Machine-learning estimates, not calculations

surrogate HSE06 gives a complex of Mn substituting for In and Sn in place of one In atom in bixbyite In2O3 in Ia-3 an association energy for Mn_In(+1) + Sn_In(+1) → Mn_In–Sn_In(+2) of -0.31 eV.
ML-predicted HSE06 gives silicon on the carbon site next to a Cl_i interstitial in 4H-SiC in P63mc an energy released by the reaction Si_C(0) + Cl_i(+1) → Si_C–Cl_i(+1) of 0.62 eV.
ML-predicted HSE06 predicts that a complex of chlorine on the sulfur site and an yttrium atom occupying a tungsten site in bulk 2H-WS2 has a binding energy with the Fermi level at the conduction band's bottom of 1.18 eV.
ML-estimated HSE06 gives lanthanum in place of one hafnium atom paired with yttrium substituting for hafnium in HfSiO4 in I41/amd a binding energy evaluated at mid-gap of -0.32 eV.